compound  theory  remark  per-atom formation energy [eV per atom]
amorphous As70Mg30 oxynitride with 12% N  ML-r2SCAN meta-GGA  a learned potential made the glass  -1.99